RbOCl [P4/nmm], at 300 K | ML-r2SCAN+rVV10 | coherence contribution to lattice thermal conductivity in percent: 10.7
RuSb2 [Pnnm], at 300 K | ML-r²SCAN | coherence contribution to lattice thermal conductivity in percent: 0.3